Surrogate-model predictions for possibly hypothetical materials (not simulated directly):

compound, symmetry, case, method, ionization energy [eV]
K3CdBr2Cl3, C2/m, (100) surface plane, ML-r2SCAN+rVV10, 6.41
cubic perovskite RbPaO3, -, (100) surface plane, ML-r²SCAN, 4.28
Ca2Ta2VO8, C2/c, (110) surface plane, ML-r2SCAN+U, 3.01
ZnPO3, P-1, (100) surface plane, ML-r²SCAN, 7.05